# Approximate values from a learned model for known or invented materials (not simulated directly)

ML-r2SCAN meta-GGA run on V2CuBe2 (space group P4/mbm), (211) surface finished: work function = 4.4 eV
ML-HSE06 with spin–orbit coupling run on Al0.1875Ga0.8125As0.4375P0.5625/Al0.25Ga0.75As0.625Sb0.375, (001) orientation, at the in-plane lattice constant of GaAs (remark: this method failed a lab check) finished: hole barrier from the first layer into the second = -0.7 eV
ML-r2SCAN meta-GGA run on Ir3MnTa2 (space group Pmma, No. 51) finished: formation energy = -0.6 eV per atom
ML-r²SCAN+rVV10 run on C12H12Cl2N2O4S (space group P-1, No. 2) finished: mean electron effective mass = 9 electron masses
ML-r²SCAN+rVV10 with HSE06 band edges run on R-3m Bi(01-12) on P-3m1 BaMg2Sb2(0001) (remark: this method failed a lab check) finished: electron barrier = 0.8 eV
ML-HSEsol run on Zr6Li6HCl18 (space group P1, No. 1) finished: estimated band gap = 1.4 eV
ML-HSE06 hybrid DFT run on Sn3O2F2 (space group P2_1/m, No. 11), Sn(F) center (remark: further charges may be stable) finished: transition level above valence band (0/-1) = 1.1 eV
ML-r2SCAN meta-GGA run on NbRhCuAl (space group F-43m) finished: formation energy = -0.5 eV per atom
ML-r2SCAN meta-GGA run on AlGaSb2(110)–RhSb interface finished: interface energy = 0.4 J/m²
ML-r2SCAN meta-GGA run on Ta3Ba12N4 (space group C2/m, No. 12), (111) slab finished: surface energy = 0.3 J/m²
ML-r²SCAN+rVV10 run on BiSbTe2S (space group R3m, No. 160) finished: shear modulus = 20 GPa
ML-r²SCAN+rVV10 run on MnAl2Sb2Te (space group P3m1), (01-12) surface finished: ionization potential = 5.1 eV
ML-r²SCAN+rVV10 with HSE06 band edges run on 1L tin selenide supported on magnesium(0001) (remark: this method failed a lab check) finished: electron barrier = 0.5 eV
ML-HSE06 hybrid DFT run on AlGaGdNdO6 (space group P-3m1, No. 164) (remark: 4f levels left out) finished: estimated band gap = 6.1 eV
ML-r2SCAN meta-GGA run on ScCu20Ag3Au12I4 (space group P4/mmm) finished: bulk modulus = 63 GPa
ML-r²SCAN+rVV10 with HSE06 band edges run on Zn3Ba2Se5 (space group Cm, No. 8), V(Zn) center, in the growth regime where the defect forms most readily (remark: further charges may be stable) finished: formation energy with Fermi level in mid gap = 0.3 eV